Compound & Symmetry & Method & Estimated band gap [eV] \\
\hline
Al$_8$Cd$_8$MgK$_6$P$_{16}$ & No. 1 & ML-HSE06 hybrid DFT & 2.15 \\
AgKSb$_2$Cl$_8$ & No. 186 & ML-HSE06 hybrid DFT & 3.54 \\
Ni$_2$Y$_7$Se$_2$ & No. 44 & ML-HSE06 hybrid DFT & 0.00 \\
AgY$_4$Li$_3$Se$_2$S$_6$ & No. 12 & ML-HSE06 hybrid DFT & 2.42 \\
AcZnSbO & Cmcm & ML-HSE06 hybrid DFT & 0.26 \\
BAsSe4 & I-4 & ML-HSE06 hybrid DFT & 1.24 \\
Ca$_2$P$_2$O$_5$ & No. 8 & ML-HSE06 hybrid DFT & 3.81 \\
YNbCo2Sb2 & Pmn21 & ML-GW (G0W0@r²SCAN) & 1.01 \\
CaKH$_3$ & No. 63 & ML-HSE06 hybrid DFT & 4.00 \\
Lu2MnCrO6 & P21/c & ML-GW (G0W0@r²SCAN) & 2.18 \\
Cs4Ba3Ca2Th2In2Te12 & P2/m & ML-HSE06 hybrid DFT & 1.02 \\
Cu$_3$VAl$_9$O$_{20}$ & No. 41 & ML-HSE06 hybrid DFT & 1.38 \\
ZnHgMgAsP & No. 16 & ML-HSE06 hybrid DFT & 0.74 \\
Ga$_3$VTi$_{10}$N$_{13}$ & No. 19 & ML-HSE06 hybrid DFT & 0.00 \\
Ni$_3$AlYAs$_2$P$_2$ & No. 47 & ML-HSE06 hybrid DFT & 0.00 \\
Ti$_{11}$Hf$_6$Si$_2$O$_{38}$ & No. 143 & ML-HSE06 hybrid DFT & 4.46 \\